Values estimated by a neural network for possibly hypothetical materials (not calculations).

Ta2Nb2Ga10Co8Ru3 (I4/mmm) was studied in ML-r2SCAN, where its bulk modulus B_0 equals 201 GPa.
Within ML-r²SCAN+U, Sr5MoAs6O17 (R3) is found to have a bulk modulus B_0 of 42.2 GPa.